Ca5Ga6O14 (Cmc2_1), magnesium replacing gallium by ML-HSE06 (remark: further charges may be stable) -> (0/-1) acceptor level above the valence band 0.94 eV